AgGaOS [Cc] / ML-DFT (r2SCAN) / mean lattice thermal conductivity with one isotope of each element at 300 K by the Boltzmann equation in r2SCAN 0.91 W/(m K)
Sr2AgPbCl8 [P-1], 300 K / ML-r²SCAN+rVV10 / isotopically pure lattice thermal conductivity 0.75 W/(m K)
BaCaLa4Ti2As2O15 [I-4], 300 K / ML-DFT (r2SCAN) / isotopically pure lattice thermal conductivity 1.51 W/(m K)
Mn2Cd6Ga8AsP7S8 [P3], 300 K / ML-DFT (r2SCAN) / isotopically pure lattice thermal conductivity 8.3 W/(m K)
NaTmCr8S8O6 [P-1], 300 K / ML-DFT (r2SCAN) / isotopically pure lattice thermal conductivity 4.3 W/(m K)
Li2BaSe2 [I4/mmm], temperature: 300 / ML-r²SCAN+rVV10 / mean lattice thermal conductivity with one isotope of each element at 300 K by the Boltzmann equation in r2SCAN 3.6 W/(m K)
Pt16Sn16S15 [R3] / ML-DFT (r2SCAN) / mean lattice thermal conductivity with one isotope of each element at 300 K by the Boltzmann equation in r2SCAN 5.7 W/(m K)
RbLaMnSe3 [Cmcm], 300 K / ML-r²SCAN+rVV10 / isotopically pure lattice thermal conductivity 1.20 W/(m K)
RbLi2Bi [Pmmn], 300 K / ML-r²SCAN+rVV10 / isotopically pure lattice thermal conductivity 1.63 W/(m K)
Bi3ScS6 [R-3] / ML-r²SCAN+rVV10 / mean lattice thermal conductivity with one isotope of each element at 300 K by the Boltzmann equation in r2SCAN 1.31 W/(m K)
Cr(SeO3)F [P-1], at 300 K / ML-r²SCAN+U / isotopically pure lattice thermal conductivity 8.9 W/(m K)
Cu7Ru2SO4F17 [C2/c], at 300 K / ML-r²SCAN+U / isotopically pure lattice thermal conductivity 1.09 W/(m K)
MgZn2O3 [I4mm], temperature: 300 / ML-DFT (r2SCAN) / mean lattice thermal conductivity with one isotope of each element at 300 K by the Boltzmann equation in r2SCAN 25.5 W/(m K)
CaMgAs2O7 [P-1], 300 K / ML-DFT (r2SCAN) / isotopically pure lattice thermal conductivity 2.13 W/(m K)
Cu4SiP8 [I41/a], 300 K / ML-DFT (r2SCAN) / isotopically pure lattice thermal conductivity 1.27 W/(m K)
Ba3Se2O [Immm], at 300 K / ML-r²SCAN+rVV10 / isotopically pure lattice thermal conductivity 2.05 W/(m K)
LiLuMg2Cd4Te8 [P3m1], 300 K / ML-r²SCAN+rVV10 / isotopically pure lattice thermal conductivity 2.78 W/(m K)
Sr4SbPO [I4mm], 300 K / ML-DFT (r2SCAN) / isotopically pure lattice thermal conductivity 1.67 W/(m K)
LaHo2Al3O9 [C2/m], 300 K / ML-DFT (r2SCAN) / isotopically pure lattice thermal conductivity 5.7 W/(m K)
MgBe3Se4 [P-4m2], temperature: 300 / ML-DFT (r2SCAN) / mean lattice thermal conductivity with one isotope of each element at 300 K by the Boltzmann equation in r2SCAN 34 W/(m K)
Al3In8Ga4BiO24 [Pna21], at 300 K / ML-DFT (r2SCAN) / isotopically pure lattice thermal conductivity 2.73 W/(m K)
Ca2Mn3O8 [R-3m] / ML-DFT (r2SCAN) / mean lattice thermal conductivity with one isotope of each element at 300 K by the Boltzmann equation in r2SCAN 20.7 W/(m K)
RhSiTe [Pbca], at 300 K / ML-DFT (r2SCAN) / isotopically pure lattice thermal conductivity 17.2 W/(m K)
In3SbP2 [Cc], 300 K / ML-r²SCAN+rVV10 / isotopically pure lattice thermal conductivity 14.7 W/(m K)
SnSi2P4 [I-42m], 300 K / ML-DFT (r2SCAN) / isotopically pure lattice thermal conductivity 20.6 W/(m K)
RbTa3O8 [P21/c] / ML-DFT (r2SCAN) / mean lattice thermal conductivity with one isotope of each element at 300 K by the Boltzmann equation in r2SCAN 2.24 W/(m K)
GeSi2As3 [C2/m], at 300 K / ML-r²SCAN+rVV10 / isotopically pure lattice thermal conductivity 21.4 W/(m K)
SrB2S4 [P21/c], 300 K / ML-DFT (r2SCAN) / isotopically pure lattice thermal conductivity 2.20 W/(m K)
YMg6MoN7 [Cc], at 300 K / ML-DFT (r2SCAN) / isotopically pure lattice thermal conductivity 8.9 W/(m K)
C30H34 [P-1], at 300 K / ML-DFT (r2SCAN) / isotopically pure lattice thermal conductivity 1.80 W/(m K)
Sc2Si2O7 [P21/c] / ML-DFT (r2SCAN) / mean lattice thermal conductivity with one isotope of each element at 300 K by the Boltzmann equation in r2SCAN 8.3 W/(m K)
ZrV2O6 [P-1], 300 K / ML-DFT (r2SCAN) / isotopically pure lattice thermal conductivity 8.3 W/(m K)